Estimates, from a fitted model

In2BaTe4 has a room-temperature ML-estimated formation enthalpy of -0.9 eV/atom. Rb0.6TiAu11.4S20 has a room-temperature ML-estimated formation enthalpy of -0.25 eV/atom. Al3Te has a room-temperature ML-estimated formation enthalpy of -0.28 eV/atom. Ag3NiSe2 has a room-temperature ML-estimated formation enthalpy of -0.12 eV/atom. GdNaK2Cl6 (Fm-3m, No. 225) has a room-temperature ML-estimated formation enthalpy of -2.4 eV/atom. Ba2AlAg2F9 has a room-temperature ML-estimated formation enthalpy of -3.4 eV/atom. Cd2C6 has a room-temperature ML-estimated formation enthalpy of 0.57 eV/atom. Zn2Si has a room-temperature ML-estimated formation enthalpy of -0.23 eV/atom.